Sr3NiNb2O9 (#164) / ML-r2SCAN+U (remark: without LO-TO splitting) / highest zone-center phonon 859 cm-1
CdY2NiO5 (#62) / ML-r2SCAN (remark: without LO-TO splitting) / highest zone-center phonon 620 cm-1
Y2Ag3SnSe6 (#12) / ML-r2SCAN (remark: without LO-TO splitting) / highest zone-center phonon 191 cm-1
Ba2CaF6 (Immm) / ML-r2SCAN (remark: without LO-TO splitting) / highest zone-center phonon 343 cm-1
NaNpO2(AsO4) (#2) / ML-r2SCAN+U (remark: without LO-TO splitting) / highest zone-center phonon 951 cm-1
Rb6Si10Bi3ClO27 (#164) / ML-r2SCAN (remark: without LO-TO splitting) / highest zone-center phonon 1179 cm-1
Ba7Rh(BO3)6 (R-3) / ML-r2SCAN (remark: without LO-TO splitting) / highest zone-center phonon 1314 cm-1
Y4In2O9 (#14) / ML-r2SCAN (remark: without LO-TO splitting) / highest zone-center phonon 692 cm-1
AgBePO4 (I-4) / ML-r2SCAN (remark: without LO-TO splitting) / highest zone-center phonon 1068 cm-1
SrCa2Cu (#63) / ML-r2SCAN (remark: without LO-TO splitting) / highest zone-center phonon 178 cm-1
Na3NiV2(PO4)3 (#167) / ML-r2SCAN+U (remark: without LO-TO splitting) / highest zone-center phonon 1131 cm-1
AuCo2F12 (#2) / ML-r2SCAN+rVV10 (remark: without LO-TO splitting) / highest zone-center phonon 696 cm-1
YTiOF5 (#128) / ML-r2SCAN (remark: without LO-TO splitting) / highest zone-center phonon 865 cm-1
CaGd2O4 (#227) / ML-r2SCANh (remark: without LO-TO splitting) / highest zone-center phonon 551 cm-1
Cd3Be2O5 (Pm) / ML-r2SCANh (remark: without LO-TO splitting) / highest zone-center phonon 850 cm-1
TlS (#140) / ML-r2SCAN+rVV10 (remark: without LO-TO splitting) / highest zone-center phonon 319 cm-1
Mg7Be3Se3S7 (#14) / ML-r2SCAN (remark: without LO-TO splitting) / highest zone-center phonon 593 cm-1
CaZn2P3N3 (#183) / ML-r2SCAN+rVV10 (remark: without LO-TO splitting) / highest zone-center phonon 1005 cm-1
Mg5Al4W5Au6O20 (#10) / ML-r2SCAN (remark: without LO-TO splitting) / highest zone-center phonon 798 cm-1
Rb2Te (P-3m1) / ML-r2SCAN+rVV10 (remark: without LO-TO splitting) / highest zone-center phonon 105 cm-1
Ba8SnGe2Pt8 (#8) / ML-r2SCAN (remark: without LO-TO splitting) / highest zone-center phonon 208 cm-1
ScIn3GaPS6 (#4) / ML-r2SCAN (remark: without LO-TO splitting) / highest zone-center phonon 406 cm-1
HgAs2 (#92) / ML-r2SCAN+rVV10 (remark: without LO-TO splitting) / highest zone-center phonon 255 cm-1
YMgSc4CuSe9 (P4mm) / ML-r2SCAN (remark: without LO-TO splitting) / highest zone-center phonon 300 cm-1